Within an ML model of a dielectric-dependent hybrid+SOC, Sr0.5Pb0.5Zr0.25Ti0.75O3/SrSnO3 on SrTiO3(001) (remark: this method failed a lab check) is found to have a VBO (Sr$_{0.5}$Pb$_{0.5}$Zr$_{0.25}$Ti$_{0.75}$O$_3$ − SrSnO$_3$) of 1.8 eV.
SiGa (No. 194) was studied in ML-PBEsol+SOC, where its resistivity ρ at 300 K equals 14 uOhm cm.
Within ML-r2SCAN meta-GGA, K$_3$SrSi$_8$ (No. 164) is found to have a formation enthalpy of -0.1 eV/atom.
Within ML-r²SCAN+rVV10 with HSE06 band edges, tetragonal ZrAl$_3$(001) on top of hexagonal MoTe$_2$(0001) (remark: this method failed a lab check) is found to have an electron barrier height of 0.4 eV.
The (001) surface of RbKWS4 (P21/m) (from the bulk band edges) was studied in ML-HSE06 hybrid DFT, where its ionisation energy equals 5.4 eV.
Within ML-r2SCAN meta-GGA, Si/In site exchange in CuIn$_3$Si$_2$ (No. 10) (charge: 0) is found to have a swap energy ΔE$_{swap}$ for two nearby atoms of 0.7 eV.
Within ML-r²SCAN+rVV10, CuAu(101) in contact with rutile-structured GeO$_2$(100) (remark: this method failed a lab check) is found to have an interfacial work of separation of 0.6 J m⁻².
MgIn2Ga (P63/mmc) was studied in ML-r²SCAN, from the Fermi surface, where its average plasma frequency equals 7.9 eV.
KInTi$_2$O$_6$ (No. 15) was studied in ML-HSE06 hybrid DFT, where its predicted energy gap equals 5.1 eV.
Ge$_\text{Zr}$ in ZrGeO$_4$ (No. 65) was studied in ML-HSE06 hybrid DFT (remark: further charges may be stable), where its donor level (1+/0) above E$_v$ equals 0.4 eV.
Sr$_2$RuRh$_3$ (1 1 1) (No. 69) was studied in ML-r2SCAN meta-GGA, where its electron work function equals 2.7 eV.
SrCaPdAl (No. 160) was studied in ML-r²SCAN+rVV10, where its bare plasma frequency ω$_{pl}$ equals 4.3 eV.
Within ML-r²SCAN+rVV10, Ca$_{10}$TeS$_8$O (No. 1) is found to have a formation enthalpy of -2.4 eV/atom.
Within ML-r²SCAN+rVV10, DyInI$_3$Br (No. 2) (remark: without LO-TO splitting) is found to have an ω$_{max}$(Γ) of 170 cm⁻¹.
Within ML-r2SCAN meta-GGA, the (11-2) surface of TlLaW2O8 (C2/m) is found to have an ionisation energy of 6.9 eV.
Within ML-HSE06 hybrid DFT, Hg2AuAlSe4 (I-42m) is found to have a predicted energy gap of 0.4 eV.